Learned estimates of DFT results for known or invented materials (not first-principles results)

When the tantalum (111)–lead iodide monolayer interface is calculated with ML-r2SCAN+rVV10 with HSE06 band edges (remark: this method failed a lab check), the n-type barrier height is -0.1 eV. We ran ML-r2SCAN on the (010) surface of C7H7NO5S (P-1) and found that its γ$_{surf}$ is 0.1 J/m2. We ran ML-r2SCAN+rVV10 on Immm Na2PtO2(001) on P42/mnm MgF2(100) (remark: this method failed a lab check) and found that its work per unit area to separate the interface into two free surfaces is 0.5 J/m2. When Al$_8$Co$_2$Ti (P2/c, no. 13) is calculated with ML-r2SCAN, the predicted bandgap energy is 0.0 eV. When Li2SiS3 (P-1) is calculated with ML-r2SCAN+rVV10 (remark: without LO-TO splitting), the top zone-centre optical mode is 607 cm^-1. When K7LiAs (P-6m2) is calculated with ML-r2SCAN, the intrinsic resistivity at 300 K is 12 μΩ·cm. When La$_3$Ce$_9$Zn$_4$Ge$_2$As$_6$Pt$_{12}$ (P1, no. 1) is calculated with ML-r2SCAN, the formation energy from the elements is -1.2 eV per atom. We ran ML-HSE06 on a learned potential's paths on Zn vacancy hopping in ZnLuKS$_3$ (Cmcm, no. 63) (ion charge: 1, path: the easiest) and found that its migration barrier E$_m$ is 1.3 eV. When Cmcm CrB(111) on P4/nmm SrTiN2(001) is calculated with ML-r2SCAN+rVV10 (remark: this method failed a lab check), the work per unit area to separate the interface into two free surfaces is 1.1 J/m2. When silver gallium selenide (101) grown on germanium monosulfide (100) is calculated with ML-r2SCAN+rVV10 with HSE06 band edges, the E$_v$(AgGaSe$_2$) - E$_v$(GeS) is -0.4 eV. When TlRb$_2$Br$_5$ (Pmma, no. 51) is calculated with ML-r2SCAN+rVV10, the CBM effective mass is 0.5 m_e. When an isolated Ir solute atom in Ru (Im$\bar{3}$m, no. 229) is calculated with ML-r2SCAN, the solution energy relative to the elemental solute is 0.0 eV.